Machine-learning estimates, not calculations

ML-r²SCAN+rVV10 predicts that Fd-3m LiZn(100) on Cmcm ZrSi2(010) has a work of separation of 2.32 J/m².

ML-r²SCAN+rVV10 predicts that Li3Sb(110) on Ba2PbO4(110) has a work of separation of 1.68 J/m².

ML-r²SCAN+rVV10 predicts that PaIr3(110) on HfGe2(010) has a work of separation of 4.14 J/m².

ML-r²SCAN+rVV10 gives RuAl(110) on TaC(001) (rock salt structure) (remark: this method has passed no lab check, and failed one on pairs that react) a work of separation of 3.1 J/m².

ML-r²SCAN+rVV10 gives Mo(110) on top of Si-terminated Ti3SiC2(0001) (remark: this method has passed no lab check, and failed one on pairs that react) a work of separation of 4.69 J/m².

ML-r²SCAN+rVV10 gives GaSb(100) on FeSe2(010) a work of separation of 0.65 J/m².

ML-r²SCAN+rVV10 gives TaAs2(20-1) on NaHF2(01-12) (remark: this method failed a lab check: work of separation) a work of separation of 0.38 J/m².

ML-r²SCAN+rVV10 predicts that cubic TaN(100) on Ho(0001) has a work of separation of 2.91 J/m².